Machine-learning estimates, not calculations

| compound | functional | remark | interfacial work of separation [J/m2] |
|---|---|---|---|
| film of tetragonal Ca4Bi2O(001) on cubic Cs2PtCl6(100) | ML-predicted r²SCAN+rVV10 | - | 0.23 |
| film of cubic Ni(110) on orthorhombic Ag5SbS4(110) | ML-predicted r²SCAN+rVV10 | this method failed a lab check: work of separation | 2.46 |
| film of cubic CuAu3(111) on hexagonal C(0001) | ML-predicted r²SCAN+rVV10 | - | 0.45 |
| film of tetragonal RbAgO(110) on orthorhombic AlGaN2(100) [wurtzite (11-20)] | ML-predicted r²SCAN+rVV10 | - | 0.64 |
| R-3c Cr2O3(01-12) on Pnma GdAlO3(100) | ML-predicted r²SCAN+rVV10 | - | 1.75 |
| P63/mmc Ta3AlC2(0001) on I4/mcm Ta2Ni(101) | ML-predicted r²SCAN+rVV10 | - | 4.99 |
| film of hexagonal TiB2(10-12) on cubic CsH(100) | ML-predicted r²SCAN+rVV10 | this method failed a lab check: work of separation | 1.34 |
| film of cubic V(111) on cubic HfO2(111) | ML-predicted r²SCAN+rVV10 | this method failed a lab check: work of separation | 2.07 |
| film of orthorhombic CrB(010) on tetragonal Ni3P(110) | ML-predicted r²SCAN+rVV10 | - | 3.83 |
| film of tetragonal MnO2(100) on orthorhombic GeSe(100) | ML-predicted r²SCAN+rVV10 | - | 0.65 |
| film of trigonal PdTe2(0001) on tetragonal Ba2HfS4(001) | ML-predicted r²SCAN+rVV10 | this method failed a lab check: work of separation | 0.44 |
| film of cubic MnS(100) on cubic Lu2Ti2O7(100) | ML-predicted r²SCAN+rVV10 | - | 0.99 |
| film of cubic HfW2(111) on rhombohedral RbDyO2(0001) | ML-predicted r²SCAN+rVV10 | this method failed a lab check: work of separation | 0.5 |
| film of tetragonal NbP(001) on cubic C(100) | ML-predicted r²SCAN+rVV10 | this method failed a lab check: work of separation | 5.96 |
| film of orthorhombic Cu3Sn(001) on cubic GaN(100) | ML-predicted r²SCAN+rVV10 | this method failed a lab check: work of separation | 2.59 |
| film of orthorhombic Hf3AlN(010) on trigonal Ti2O(10-10) | ML-predicted r²SCAN+rVV10 | - | 4.05 |
| film of hexagonal TaS2(0001) on trigonal Ge3N4(10-10) | ML-predicted r²SCAN+rVV10 | this method failed a lab check: work of separation | 0.65 |
| film of tetragonal Cu2CdGeSe4(001) on rhombohedral Al2O3(0001) | ML-predicted r²SCAN+rVV10 | - | 0.7 |
| film of cubic Nb3Te(110) on cubic Y2O3(110) | ML-predicted r²SCAN+rVV10 | this method failed a lab check: work of separation | 2.05 |
| film of hexagonal Zr(0001) on orthorhombic YGe(001) | ML-predicted r²SCAN+rVV10 | - | 2.64 |
| film of Zr(0001) on β-gallia-structured Ga2O3(100) | ML-predicted r²SCAN+rVV10 | this method failed a lab check: a work of adhesion's change between two substrates | 2.15 |
| film of tetragonal Ba2Nb5O9(001) on cubic GaSb(110) | ML-predicted r²SCAN+rVV10 | this method failed a lab check: work of separation | 0.7 |
| P63/mmc La(0001) on Cmc21 WP2(021) | ML-predicted r²SCAN+rVV10 | - | 3.23 |
| film of cubic LaSn3(111) on tetragonal HfGeO4(001) | ML-predicted r²SCAN+rVV10 | this method failed a lab check: work of separation | 0.66 |
| film of trigonal TiSe2(0001) on tetragonal TiAl3(112) | ML-predicted r²SCAN+rVV10 | - | 1.11 |
| P4/mmm TaRu(101) on Fm-3m Cu(111) | ML-predicted r²SCAN+rVV10 | - | 3.99 |
| film of orthorhombic Cr3C(010) on hexagonal Ni3N(0001) | ML-predicted r²SCAN+rVV10 | - | 5.66 |
| film of orthorhombic BeSiN2(010) on cubic K2SnCl6(110) | ML-predicted r²SCAN+rVV10 | - | 0.47 |
| film of cubic Ge(100) on cubic SrTiO3(110) | ML-predicted r²SCAN+rVV10 | - | 1.15 |
| R-3m RbTbS2(10-14) on P4/nmm BaHCl(101) | ML-predicted r²SCAN+rVV10 | - | 0.63 |
| film of cubic RbAu(100) on orthorhombic SrSnO3(010) | ML-predicted r²SCAN+rVV10 | - | 1.18 |
| film of cubic Al(110) on cubic Ge(100) | ML-predicted r²SCAN+rVV10 | this method failed a lab check: work of separation | 2.14 |